Neural-network predictions (not simulated directly).

Q: What does ML-r2SCAN give for a-HfTaZrOx (Hf:Ta:Zr = 38:31:31) (remark: a learned potential made the glass)?
A: The static dielectric constant is 20.4.

Q: What does ML-r2SCAN give for amorphous S75Ge25 oxide (remark: a learned potential made the glass)?
A: The static dielectric constant is 6.12.